Neural-network predictions for possibly hypothetical materials (not first-principles results):

Crystal	Space group	Theory	max. plasma freq. [eV]
ZrPdAl	P6_3/mmc	ML-r²SCAN	6.42
Ga5Au2In	I4/mcm	ML-r²SCAN	6.56
Ta14NbSn	Cmmm	ML-r²SCAN	5.47
Ti3CuIr2	P-3m1	ML-r²SCAN	3.19
SrAl2Ge	Cmcm	ML-r²SCAN	4.12
Ti6O	P-31m	ML-r²SCAN	3.05
Co2Ga	Pnma	ML-r²SCAN	5.32
VPtPd2	Pmmn	ML-r²SCAN	3.91
FeCoPd2As2	P-4m2	ML-r²SCAN	2.73
VCd2Ag2Ir3Pt3	Cmmm	ML-r²SCAN	5.13
FeCo6Cu2Te12	I4mm	ML-r²SCAN	2.36
RhCrB	Pnma	ML-r²SCAN	2.12
Hf3Zn7Ga4	C2/m	ML-r²SCAN	4.10
La2AuGa	Amm2	ML-r²SCAN	3.17
Zr6Al2GeB10	R3	ML-r²SCAN	3.51
AuRuSn	P-62m	ML-r²SCAN	3.57